Machine-learning estimates, not calculations

sapphire (aluminium oxide), W substituting for Al adjacent to Na substituting for Al (W_{Al}–Na_{Al})
functional: ML-predicted HSE06
remark: shallow levels aren't counted
(0/−1) acceptor level above the valence band: 4.3 eV

ferroelectric orthorhombic hafnium dioxide, Sr substituting for Hf adjacent to Lu substituting for Hf (Sr_{Hf}–Lu_{Hf})
functional: estimated HSE06
remark: shallow levels aren't counted
(+1/0) donor level above the valence band: 0.58 eV